Values estimated by a neural network for known or invented materials (not first-principles results):

| Formula | Space group | Functional | Direct absorption at 589 nm [per μm] |
|---|---|---|---|
| Ca2CrNbO6 | P21/c | ML-r2SCAN+U shifted to the HSE06 gap | 0.0 |